Properties predicted by machine learning for known or invented materials:

With ML-r²SCAN, we obtain for a-CoFeTiB (atomic ratio Co:Fe:Ti:B = 48:35:10:7) (remark: a learned potential made the glass) a formation energy of 0.00 eV/atom.
Calculations on a-FeNiB (atomic ratio Fe:Ni:B = 63:22:15) with ML-r²SCAN (remark: a learned potential made the glass) yield a formation energy of 0.03 eV/atom.
With ML-r2SCAN+rVV10, we obtain for glassy GeAsTe (atomic ratio Ge:As:Te = 13:62:25) (remark: a learned potential made the glass) a formation energy of 0.11 eV/atom.
With ML-r2SCAN+rVV10, we obtain for amorphous Si9S46Te45 (remark: a learned potential made the glass) a formation energy of -0.06 eV/atom.
With ML-r2SCAN+rVV10, we obtain for amorphous S12Zn4Se84 (remark: a learned potential made the glass) a formation energy of 0.05 eV/atom.
With ML-r2SCAN+rVV10, we obtain for amorphous Si93Mg7 oxynitride with 14% N (remark: a learned potential made the glass) a formation energy of -2.64 eV/atom.
Calculations on glassy GaSiS (atomic ratio Ga:Si:S = 10:9:81) with ML-r2SCAN+rVV10 (remark: a learned potential made the glass) yield a formation energy of -0.27 eV/atom.
With ML-r2SCAN+rVV10, we obtain for amorphous Ge28As26In4Ga42 (remark: a learned potential made the glass) a formation energy of -0.05 eV/atom.
With ML-r2SCAN+rVV10, we obtain for a-MgAg (atomic ratio Mg:Ag = 95:5) (remark: a learned potential made the glass) a formation energy of 0.03 eV/atom.
Calculations on glassy InAgTeS (atomic ratio In:Ag:Te:S = 31:9:51:9) with ML-r2SCAN+rVV10 (remark: a learned potential made the glass) yield a formation energy of -0.28 eV/atom.
Calculations on glassy Ta–Ti–La–O (25.5 at.% Ta, 2.6 at.% Ti, 1.2 at.% La and 70.7 at.% O) with ML-r2SCAN+rVV10 (remark: a learned potential made the glass) yield a formation energy of -3.08 eV/atom.
With ML-r2SCAN+rVV10, we obtain for glassy Ta–Hf–Zr–O (16.2 at.% Ta, 12.9 at.% Hf, 1.5 at.% Zr and 69.4 at.% O) (remark: a learned potential made the glass) a formation energy of -3.33 eV/atom.
Calculations on amorphous In64Sn20Si16 oxide with ML-r2SCAN+rVV10 (remark: a learned potential made the glass) yield a formation energy of -1.98 eV/atom.
Calculations on glassy Si–P–Ca–Nb–O (16.8 at.% Si, 8.2 at.% P, 4.6 at.% Ca, 3.3 at.% Nb and 67.1 at.% O) with ML-r2SCAN+rVV10 (remark: a learned potential made the glass) yield a formation energy of -2.85 eV/atom.
With ML-r²SCAN, we obtain for a-CoMoB (atomic ratio Co:Mo:B = 71:8:21) (remark: a learned potential made the glass) a formation energy of 0.06 eV/atom.
With ML-r2SCAN+rVV10, we obtain for glassy Hf–Zr–Al–O–N (23.3 at.% Hf, 7.4 at.% Zr, 4.6 at.% Al, 57.6 at.% O and 7.1 at.% N) (remark: a learned potential made the glass) a formation energy of -3.42 eV/atom.